* P3F8 [P21/c], (010) surface, from the bulk band edges: ML-r2SCAN meta-GGA ionization potential (IP) 7.0 eV
* CuGa2Cl8 (copper(II) tetrachlorogallate) [No. 14]: ML-r²SCAN+U+rVV10 electron effective mass 31 mₑ
* MgAu2GaAl [No. 129]: ML-r2SCAN meta-GGA shear modulus 23 GPa
* BaHf4(AsO4)6 [No. 148], (01-12) facet, from the bulk band edges: ML-HSE06 hybrid DFT ionization potential (IP) 8.9 eV
* TiMo6W2C9 [P-3]: ML-r2SCAN meta-GGA room-temperature resistivity 59 μΩ·cm
* Rh(111) on Y2O3(110) (bixbyite structure): ML-r²SCAN+rVV10 (remark: this method failed a lab check) ideal work of separation 1.6 J m-2
* Cu3Au2 [No. 127], (110) facet: ML-r2SCAN meta-GGA vacuum work function 4.8 eV
* YPtGe2 [No. 166]: ML-r2SCAN meta-GGA room-temperature resistivity 37 μΩ·cm